Values estimated by a neural network (not simulated directly).

MgAu14In (space group Amm2), (010) surface by ML-DFT-r2SCAN → work function 4.88 eV
tetragonal AgFe (space group #123), (101) surface plane by ML-DFT-r2SCAN → work function 4.48 eV
Nb6Pd7 (space group R-3m), (01-12) surface by ML-DFT-r2SCAN → work function 4.34 eV
tetragonal GaIr2Ba3 (space group #123), (103) surface plane by ML-DFT-r2SCAN → work function 2.36 eV
monoclinic Ag3Ni12MgLa12 (space group #13), (001) surface plane by ML-DFT-r2SCAN → work function 2.84 eV
tetragonal PdGe7Te16 (space group #82), (121) surface plane by ML-r2SCAN+rVV10 → work function 4.98 eV
orthorhombic ZnY2S (space group #63), (011) surface plane by ML-DFT-PBEsol → work function 3.21 eV
Ce2Zr5P2Se2O3 (space group Pc), (010) surface by ML-DFT-r2SCAN → work function 3.11 eV